Surrogate-model predictions

Within ML-predicted HSE06, the complex formed by a Re-for-B substitution and a Zr-for-B substitution (Re_B–Zr_B) in cubic BN (F-43m, no. 216) is found to have a binding energy of the complex (neutral pair from neutral constituents, energy released on pairing) of 1.89 eV.
Within ML-estimated HSE06, B on Hf's site next to interstitial Be in monoclinic HfO2 (P21/c) is found to have a binding energy of the complex ((B_Hf–Be_i)′′′ formed from B_Hf′′′ + Be_i×, energy released on pairing) of 2.17 eV.
Within estimated HSE06, the complex formed by a C interstitial defect and a Ni interstitial defect (C_i–Ni_i) in monoclinic ZrO2 is found to have a binding energy of the complex (neutral pair from neutral constituents, energy released on pairing) of 0.97 eV.
Within ML-estimated HSE06, B on In's site next to Sn on In's site in bixbyite In2O3 (Ia-3) is found to have a binding energy of the complex (neutral pair from neutral constituents, energy released on pairing) of 0.07 eV.
Within estimated HSE06, the complex formed by a Ca-for-Mg substitution and a P-for-Mg substitution (Ca_Mg–P_Mg) in periclase (MgO) is found to have a binding energy of the complex ((Ca_Mg–P_Mg)′′ formed from Ca_Mg× + P_Mg′′, energy released on pairing) of 0.44 eV.
The complex formed by a Si-for-Hf substitution and a Te-for-O substitution (Si_Hf–Te_O) in monoclinic ZrHfO4 (Pc, no. 7) (ordered alloy phase) was studied in ML-estimated HSE06, where its binding energy of the complex ((Si_Hf–Te_O)′ formed from Si_Hf′ + Te_O×, energy released on pairing) equals 1.5 eV.
Si on C's site next to a vacancy of Si in 4H-SiC (P63mc) was studied in surrogate HSE06, where its binding energy of the complex ((Si_C–Va_Si)× formed from Si_C× + Va_Si×, energy released on pairing) equals 2.62 eV.
Within ML-predicted HSE06, the complex formed by a Li-for-Zn substitution and a Cu interstitial defect (Li_Zn–Cu_i) in B4 ZnO is found to have a binding energy of the complex ((Li_Zn–Cu_i)• formed from Li_Zn′ + Cu_i••, energy released on pairing) of 1.79 eV.
Within ML-predicted HSE06, the complex formed by a C-for-O substitution and a Sc-for-Si substitution (C_O–Sc_Si) in quartz (SiO2) (P3221, no. 154) is found to have a binding energy of the complex ((C_O–Sc_Si)′′′ formed from C_O′′ + Sc_Si′, energy released on pairing) of -1.32 eV.
Within ML-estimated HSE06, the complex formed by a Si-for-Ga substitution and a K interstitial defect (Si_Ga–K_i) in zincblende GaAs (F-43m, no. 216) is found to have a binding energy of the complex ((Si_Ga–K_i)× formed from Si_Ga• + K_i• + 2 e⁻, energy released on pairing) of -0.09 eV.
Within estimated HSE06, the complex formed by a Ca-for-Al substitution and a Ga-for-N substitution (Ca_Al–Ga_N) in wurtzite AlN (P63mc, no. 186) is found to have a binding energy of the complex ((Ca_Al–Ga_N)′ formed from Ca_Al′ + Ga_N×, energy released on pairing) of 0.25 eV.
The complex formed by a La-for-Ga substitution and a S-for-O substitution (La_Ga–S_O) in beta-Ga2O3 was studied in ML-estimated HSE06, where its binding energy of the complex ((La_Ga–S_O)•••• formed from La_Ga× + S_O••••, energy released on pairing) equals 0.44 eV.
The complex formed by Ga at a substitutional site and Sb at a substitutional site (Ga_Ge–Sb_Ge) in diamond-cubic Ge was studied in surrogate HSE06, where its binding energy of the complex ((Ga_Ge–Sb_Ge)× formed from Ga_Ge′ + Sb_Ge•, energy released on pairing) equals 0.44 eV.
Within estimated HSE06, the complex formed by an In-for-Ga substitution and a Cl interstitial defect (In_Ga–Cl_i) in wurtzite GaN (P63mc, no. 186) is found to have a binding energy of the complex ((In_Ga–Cl_i)× formed from In_Ga× + Cl_i×, energy released on pairing) of 0.13 eV.
The complex formed by a Ge-for-Cd substitution and an O-for-Te substitution (Ge_Cd–O_Te) in zincblende CdTe was studied in estimated HSE06, where its binding energy of the complex ((Ge_Cd–O_Te)•• formed from Ge_Cd•• + O_Te×, energy released on pairing) equals 0.15 eV.
The complex formed by P at a substitutional site and a Li interstitial defect (P_Si–Li_i) in diamond cubic Si (Fd-3m, no. 227) was studied in ML-predicted HSE06, where its binding energy of the complex ((P_Si–Li_i)•• formed from P_Si• + Li_i•, energy released on pairing) equals -0.55 eV.
Within estimated HSE06, Ga on Sr's site next to Ta on Ti's site in tetragonal SrTiO3 (I4/mcm) is found to have a binding energy of the complex (neutral pair from neutral constituents, energy released on pairing) of 0.29 eV.
The complex formed by a Cd-for-Y substitution and interstitial O (Cd_Y–O_i) in cubic Y2O3 (Ia-3, no. 206) was studied in ML-HSE06, where its binding energy of the complex ((Cd_Y–O_i)′ formed from Cd_Y′ + O_i×, energy released on pairing) equals 0.28 eV.
Within estimated HSE06, Si on Ti's site next to interstitial Na in rutile TiO2 (P42/mnm) is found to have a binding energy of the complex ((Si_Ti–Na_i)• formed from Si_Ti× + Na_i•, energy released on pairing) of 0.14 eV.
Within estimated HSE06, Mo on W's site next to Nb on W's site in 2H-WS2 (P63/mmc) is found to have a binding energy of the complex (neutral pair from neutral constituents, energy released on pairing) of -0.17 eV.
B on Ge's site next to interstitial Fe in zinc-blende SiGe (F-43m) (an ordered alloy) was studied in ML-predicted HSE06, where its binding energy of the complex (Fermi level in the middle of the gap, energy released on pairing) equals 0.47 eV.
Within estimated HSE06, Ag on Al's site next to Li on Al's site in α-Al2O3 (R-3c) is found to have a binding energy of the complex (neutral pair from neutral constituents, energy released on pairing) of 1.07 eV.
The complex formed by a N-for-F substitution and an Y-for-Ca substitution (N_F–Y_Ca) in cubic CaF2 was studied in ML-HSE06, where its binding energy of the complex ((N_F–Y_Ca)• formed from N_F× + Y_Ca•, energy released on pairing) equals 0.28 eV.
Within estimated HSE06, the complex formed by vanadium at a substitutional site and a vanadium interstitial defect in diamond (C) is found to have a binding energy of the complex ((vanadium_C–vanadium_i)•• formed from vanadium_C• + vanadium_i•, energy released on pairing) of 1.2 eV.